Wherever a method is named below, the value is a machine-learned estimate of what it would give, not a calculation or measurement. Some random noise has been added.

For a system consisting of the complex formed by C at an interstitial site and a Re substitutional in diamond cubic elemental silicon (Fd-3m), the estimated HSE06 binding energy Eb for neutral defects (positive means attraction) is 2.1 eV.
Entry for the Ni(111)/ZrO2(100) (polar orthorhombic hafnia type) boundary decorated with aluminum at 1/2 monolayer coverage (remark: not checked against measurements): estimated r2SCAN impurity-modified work of separation = 1.6 J/m^2.
Using estimated HSE06, we find that the binding energy Eb (neutral pair from neutral constituents, > 0 is attractive) for a pair made of a sodium interstitial defect and a manganese interstitial defect in zincblende gallium(III) antimonide (F4̄3m, no. 216) is 1.07 eV.
When carbon occupying one Si site where YSb meets Si(001) (remark: an idealized interface) is treated with estimated r2SCAN, the interface segregation energy (referenced to the dopant inside the semiconductor, negative if the best interface site attracts it) is -0.66 eV.
The table lists the estimated r2SCAN interfacial dopant segregation energy for RuZn3 on Si(001) with an extra tungsten atom between lattice sites at the interface (remark: an idealized interface) as about -2.9 eV.
With the estimated r2SCAN functional, the interface segregation energy (referenced to the dopant inside the semiconductor, negative if the best interface site attracts it) for an interface between YSb (rock salt) and Ge(001) containing a single aluminum atom replacing Ge (remark: an idealized interface) works out to about -0.73 eV.
Our estimated HSE06 estimate of the E_bind (neutral defects, positive if bound) for the Al-Bi pair (Al_Si–Bi_Si) in diamond cubic silicon (Fd-3m) is 1.9 eV.
In this work, the association energy (energy cost of separating the pair) for neutral defects for the (Ag_Si + Ga_Ge) complex in zinc-blende Si₀.₅Ge₀.₅ (F4̄3m, ordered alloy phase) at the estimated HSE06 level is 0.4 eV.
Estimated HSE06 predicts the binding energy of the complex (energy released on pairing) for neutral defects for a Sr-for-Si substitution paired with a Hf-for-Ge substitution (Sr_Si–Hf_Ge) in zincblende Si0.5Ge0.5 (modeled as an ordered alloy) to be 2.6 eV.
Using estimated HSE06, we find that the E_bind (positive means attraction) for neutral pair from neutral constituents for the Ag_{Mo}-Agᵢ associate in molybdenite (MoS₂) (#194) is about 1.6 eV.
Modelling a Re substitutional on Ga complexed with a Hf interstitial defect in 3C-gallium monophosphide with estimated HSE06, one finds that the binding energy of the complex for neutral defects (> 0 is attractive) is 1.4 eV.
